Estimated by a model fitted to DFT

ML-predicted HSE06 run on zinc-blende SiC, Au on C's site next to interstitial O finished: binding energy of the -1 complex = 0.96 eV
ML-predicted HSE06 run on monoclinic HfO2, complex of oxygen replacing a hafnium atom and tungsten at a hafnium site finished: binding energy (Fermi level at the conduction band's bottom) = -0.09 eV